ML-r²SCAN predicts that NbTe2 on Si(001), with segregated Y has an interfacial energy γ of 0.6 J m-2. ML-r²SCAN gives AlGaSb2 (110) covered by Sc5Sn3 an interfacial energy γ of -0.1 J m-2. ML-r²SCAN gives CaGe on 4H-SiC(0001) an interfacial energy γ of 1.9 J m-2. ML-r²SCAN predicts that 3C-SiC (001) covered by ScB12 has an interfacial energy γ of 2.0 J m-2. ML-r²SCAN gives AlGaSb2 (001) covered by NbPd3 an interfacial energy γ of 0.0 J m-2. ML-r²SCAN predicts that TiPt3 on AlP(110) has an interfacial energy γ of 0.6 J m-2. ML-r²SCAN predicts that Rh2Si on N-terminated diamond(001) has an interfacial energy γ of 3.8 J m-2. ML-r²SCAN gives GaP (001) covered by RuB2 an interfacial energy γ of 1.5 J m-2. ML-r²SCAN predicts that AlSb (001) covered by PdGe has an interfacial energy γ of 0.4 J m-2. ML-r²SCAN predicts that InAlP2 (110) covered by AuAl2 has an interfacial energy γ of 0.9 J m-2. ML-r²SCAN predicts that BP (001) covered by LaPt5 has an interfacial energy γ of 0.7 J m-2. ML-r²SCAN gives CrGe on InAs(001) an interfacial energy γ of 1.3 J m-2. ML-r²SCAN predicts that Cd on SiGe(001) has an interfacial energy γ of 0.7 J m-2. ML-r²SCAN predicts that N-terminated diamond (001) covered by YTe has an interfacial energy γ of 1.8 J m-2. ML-r²SCAN gives WB2 on ZnTe(001) an interfacial energy γ of 1.9 J m-2. ML-r²SCAN gives BeTe (001) covered by ScIr an interfacial energy γ of 0.6 J m-2.